ML-r2SCAN predicts that a (001) slab of Ca$_2$Ag$_4$In$_3$ intermetallic in Cmce, No. 64 has an adsorption energy of H2O by r2SCAN of -0.83 eV.

ML-RPBE predicts that the NdPd2Si2(103) surface in I4/mmm, no. 139 has an adsorption energy of H by RPBE of -0.24 eV.

ML-r2SCAN predicts that the (101) surface of YCu3Al2 in Pnma has an adsorption energy of H by r2SCAN of -0.81 eV.

ML-RPBE predicts that a (001) slab of strontium tantalum oxide Sr$_4$Ta$_3$O$_{10}$ in I4/mmm, No. 139 has an adsorption energy of H by RPBE of -0.52 eV.

ML-r2SCAN gives a (100) slab of Sc$_3$In$_4$ intermetallic in I4/mmm, No. 139 an adsorption energy of H by r2SCAN of -0.84 eV.

ML-RPBE predicts that a (112)-oriented CS$_2$ScSn surface in Cmcm, No. 63 has an adsorption energy of H by RPBE of 0.07 eV.

ML-RPBE gives a (11-21) slab of PrAgTl intermetallic in P-62m, No. 189 an adsorption energy of C by RPBE of 2.82 eV.

an ML model of the study of adsorption in HSE06+D4 (starting from r²SCAN's structures) gives a (0001)-oriented Al$_3$Li$_3$Si$_2$ surface in R3m, No. 160 an adsorption energy of H by HSE06+D4 of -0.10 eV.

ML-r2SCAN predicts that the (20-1) surface of Zr2Ni6Au in C2/m has an adsorption energy of H by r2SCAN of -0.95 eV.

ML-r2SCAN predicts that a (100) slab of VAl intermetallic in P2$_1$3, No. 198 has an adsorption energy of H2O by r2SCAN of -0.71 eV.

an ML model of the study of adsorption in HSE06 (starting from r²SCAN's structures) gives the (001) surface of LiSrN in Pnma an adsorption energy of H by HSE06 of -0.81 eV.

an ML model of the study of adsorption in HSE06 (starting from r²SCAN's structures) gives a (301) slab of Pd$_2$AgZn$_2$ intermetallic in P4/mbm, No. 127 an adsorption energy of H by HSE06 of -0.27 eV.